# Output of a DFT surrogate

ML-hybrid DFT (HSE06) gives CaCdF4 (Cmc21) an estimated electronic band gap of 6.25 eV.
ML-r²SCAN+D3 predicts that amorphous As17Ga10Ge7Te35S31 (remark: a learned potential made the glass) has an energy of formation of -0.15 eV per atom.
ML-DFT (r2SCAN) gives TiCo4Al5 (P-1) a modulus of elasticity in shear of 99 GPa.
ML-DFT (r2SCAN) predicts that La3Hf4Zn3GaSi2 (R3m) has a modulus of elasticity in shear of 45.4 GPa.
ML-r²SCAN+rVV10 gives neutral V(Se) in Ag2HgGeO2Se2 (C2) (Se-rich) a formation energy E_f of 1.28 eV.
ML-DFT (r2SCAN) predicts that amorphous indium-antimony (26 at.% In and 74 at.% Sb) (remark: a learned potential made the glass) has a static relative permittivity of 32.0.
ML-r²SCAN+rVV10 predicts that Fe2SnSe5 (P21/c) has a modulus of elasticity in shear of 15.7 GPa.
ML-DFT (r2SCAN) gives neutral V(O) in KCrSeSO8 (R3) (O-rich) a formation energy E_f of 1.40 eV.
ML-r²SCAN+rVV10 with HSE06 band edges predicts that Hf(0001)/1L WS2 (remark: this method failed a lab check) has an n-type Schottky barrier height of 0.83 eV.
ML-r²SCAN with hybrid band edges predicts that amorphous AlBO3 on monolayer WS2 (remark: a learned potential made the glass; this method failed a lab check) has a ΔEc (AlBO3 relative to WS2) of 2.40 eV.
ML-DFT (r2SCAN) gives the HfO2/CaY interface (remark: a learned potential made the glass; this method failed a lab check) a metal gate effective work function of 3.24 eV.
ML-r²SCAN+rVV10 predicts that Ba5H4Pd6S5 (R-3m) has an enthalpy of formation of -1.12 eV per atom.
ML-DFT (r2SCAN) gives SrLa3S4O16 (Pnma) (remark: without LO-TO splitting) a top zone-centre optical mode of 1173 cm⁻¹.
ML-DFT (r2SCAN) gives a neutral Ni vacancy in GaNiC2 (P4/nmm) (Ni-rich) a formation energy E_f of 0.97 eV.
ML-r²SCAN+rVV10 predicts that BaZnOS(011) on top of B6P(0001) (remark: this method failed a lab check) has a work of separation per unit area of 2.07 J m⁻².
ML-hybrid DFT (HSE06) predicts that Zn6CdHgSe2S6 (P63/mmc) has an estimated electronic band gap of 1.92 eV.
ML-r²SCAN+rVV10 with HSE06 band edges gives Fd-3m Si(111) on Immm Na2PtO2(011) a valence-band edge of Si above that of Na2PtO2 of 0.83 eV.
an ML model of a dielectric-dependent hybrid + SOC gives PbTiO3/Ba0.5Ca0.5Sn0.75Ti0.25O3 on Ca0.5Pb0.5SnO3(001) (remark: this method failed a lab check) a valence-band edge of PbTiO3 above that of Ba0.5Ca0.5Sn0.75Ti0.25O3 of 1.57 eV.
ML-DFT (r2SCAN) gives Hf7Mn3Te7Au (Pmma) an estimated electronic band gap of 0.00 eV.
ML-DFT (r2SCAN) predicts that CoSb on amorphous ZrO2 (remark: a learned potential made the glass; this method failed a lab check) has a metal gate effective work function of 4.71 eV.
ML-r²SCAN+rVV10 predicts that amorphous Si89Ti11 oxynitride with 59% N (remark: a learned potential made the glass) has a density ρ of 2.93 g cm⁻³.
ML-DFT (r2SCAN) gives a neutral O vacancy in MgGa2SnO6 (R3) (O-rich) a formation energy E_f of 4.63 eV.
an ML model of a dielectric-dependent hybrid + SOC predicts that SrZr0.5Sn0.5O3/BaSnO3 on BaSnO3(001) (remark: this method failed a lab check) has a conduction-band edge of BaSnO3 above that of SrZr0.5Sn0.5O3 of -3.48 eV.
ML-r²SCAN+rVV10 predicts that a-Ca-W-O (cation ratio Ca:W = 61:39) (remark: a learned potential made the glass) has a formation energy E_f of -2.86 eV per atom.
ML-r²SCAN+rVV10 predicts that KSnN (P3m1) has an estimated electronic band gap of 1.50 eV.
ML-HSE06 + SOC gives the In0.125Al0.25Ga0.625Sb/InAs1−xPx (x = 0.8125) heterojunction on a (001) Cd0.125Mg0.875Se0.5Te0.5 substrate (remark: this method failed a lab check) a valence-band edge of In0.125Al0.25Ga0.625Sb above that of InAs0.1875P0.8125 of 0.66 eV.
ML-hybrid DFT (HSE06) predicts that Cs6O3Te2 (R3) has an estimated electronic band gap of 2.72 eV.
an ML model of the study of adsorption in HSE06 (starting from r²SCAN's structures) predicts that KTi3N4 (0001) (P3m1) has an E_ads of OH (HSE06) of -0.93 eV.
ML-DFT (r2SCAN) gives CaGa2O4 (Pna21) a conduction-band effective mass of 0.37 m_0.
ML-DFT (r2SCAN) predicts that the (111) surface of Ru (Fm-3m) has a work function φ of 5.05 eV.
ML-r²SCAN+rVV10 predicts that KLi2Bi (Fm-3m) has an incompressibility of 21.2 GPa.
ML-r²SCAN+rVV10 predicts that Ca2OBr2 (R-3m) has a modulus of elasticity in shear of 15.6 GPa.